Estimates, from a fitted model

# ML-estimated elastic constant C12 [GPa]; ML-estimated θ_D [kelvins]
PtPdCr2 (P4/mmm, no. 123): 118 382
BiAg3F6: 47.3 166
Ni2IrB2C (I4/mmm, no. 139): 200 412
Ta0.79Pr0.21: 89 186
CrCoCu: 127 441
N0.1Sb0.9: 29.2 203
Yb0.1Gd0.9: 22.4 162
Ag2As: 57 202
Pm2S3: 57 309
Co0.9977Au0.0023: 164 451
CdTcNb3: 125 313
Pd0.9Zr0.1: 125 288
Cd0.97Pt0.03: 44.3 193
RbCs2SbI6 (Fm-3m, no. 225): 7.5 101
HoNi2B2Ge: 126 396
Sn3Sr: 30.4 196
TbH3C3O6: 31.4 372
Ti0.68Ni1.32 (Pm-3m, no. 221): 143 428
F2: 3.57 157
Pb5RhPr: 46.4 146
Eu2Hf2O7: 104 437
LaB12: 88 1029
Pb3Nb8MnSr6O30: 82 405
Ta0.09Mo0.91: 158 431